Estimated by a model fitted to DFT

ML-estimated r2SCAN+rVV10 predicts that CuPd (110) on palladium silicide (10−11) (remark: this method has passed no lab check, and failed one on pairs that react) has an interfacial work of separation of 3.1 J/m2. ML-estimated r2SCAN+rVV10 gives silica (110) (I-42d)/MgBe2N2 (10-11) (P-3m1) an interfacial work of separation of 1.57 J/m2. ML-estimated r2SCAN+rVV10 predicts that vanadium (110) (Im-3m)/copper indium diselenide (101) (I-42d) (remark: this method failed a lab check: work of separation) has an interfacial work of separation of 2.73 J/m2. ML-estimated r2SCAN+rVV10 predicts that iron (100) (Im-3m)/ZrW2 (110) (Fd-3m) has an interfacial work of separation of 4.65 J/m2. ML-estimated r2SCAN+rVV10 gives scandium monosulfide (100) (Fm-3m)/La3TaO7 (001) (Cmcm) (remark: this method failed a lab check: work of separation) an interfacial work of separation of 1.55 J/m2. ML-estimated r2SCAN+rVV10 gives tungsten diselenide (0001) (P63/mmc)/dicalcium germanide (100) (Pnma) an interfacial work of separation of 0.65 J/m2. ML-estimated r2SCAN+rVV10 gives magnesium stannide (111) (Fm-3m)/lead sulfide (110) (Fm-3m) an interfacial work of separation of 0.79 J/m2. ML-estimated r2SCAN+rVV10 gives gold (111) (Fm-3m)/Mo5Ge3 (110) (I4/mcm) an interfacial work of separation of 2.92 J/m2. ML-estimated r2SCAN+rVV10 gives P3121 GeO2(10-11) on P42/mnm MgF2(100) an interfacial work of separation of 1.23 J/m2. ML-estimated r2SCAN+rVV10 predicts that Ba3SnO (100) (Pm-3m)/Sr3BiN (100) (Pm-3m) (remark: this method failed a lab check: work of separation) has an interfacial work of separation of 1.06 J/m2. ML-estimated r2SCAN+rVV10 predicts that R-3m PtCoO2(01-12) on P-3m1 PtSe2(0001) has an interfacial work of separation of 1.06 J/m2. ML-estimated r2SCAN+rVV10 gives P-3m1 BaMg2As2(0001) on F-43m AlSb(111)B an interfacial work of separation of 1.08 J/m2.